Rough figures, taken from calculations and perturbed at random

Compound & Space group & Case & Theory & Remark & Result \\
\hline
hexagonal La$_2$O$_3$ & P$\bar{3}$m1, trigonal & interstitial zinc diffusion, charge state 0 & approximate r2SCAN & - & 2D migration barrier in the (0 0 1) plane 0.84 eV \\
cuprite Cu$_2$O & Pn$\bar{3}$m, cubic & interstitial sodium diffusion, charge state +1 & approximate r2SCAN & - & migration barrier for 3D diffusion 0.35 eV \\
zinc-blende ZnS & F$\bar{4}$3m, cubic & interstitial germanium diffusion, charge state +2 & approximate r2SCAN & The lowest form's or the saddle's largest moves, in the smaller cell and then in HSE06, add up to over 0.8 Å, so HSE06's value is less sure & migration barrier for 3D diffusion 0.32 eV \\
diamond-cubic Ge & Fd$\bar{3}$m, cubic & V$_{Ge}$-mediated As$_{Ge}$ diffusion, charge state -2, unpaired electrons: 1 & approximate HSE06 & At the lowest form or the saddle a carrier is only weakly bound, and spreads over much of the supercell; The program warned of excitonic_instability at the lowest form or on the highest hop, so an electronic state may not be the lowest & migration barrier for 3D diffusion 0.83 eV \\
rhombohedral LiTaO$_3$ & R3c, rhombohedral & interstitial copper diffusion, charge state +1 & approximate r2SCAN & - & 2D migration barrier in the (0 0 1) plane 0.14 eV \\
4H-SiC & P6$_3$mc, hexagonal & interstitial potassium diffusion, charge state +1 & approximate HSE06 & r2SCAN's barrier changed by -0.42 eV from the smaller supercell to the larger, so it may not be converged in the cell's size; At the highest saddle the closed shell isn't the lowest electronic state & 2D migration barrier in the (0 0 1) plane 2.27 eV \\
Y2O3 & Ia-3 & F migration by the interstitial mechanism, bixbyite, charge -1 & approximate HSE06 & - & migration barrier for 3D diffusion 1.8 eV \\
zinc-blende GaAs & F$\bar{4}$3m, cubic & V$_{Ga}$-mediated Be$_{Ga}$ diffusion, charge state -4 & approximate HSE06 & The guest and the vacancy have formal charges of one sign, so they may repel, and be kept together only by the definition & migration barrier for 3D diffusion 1.77 eV \\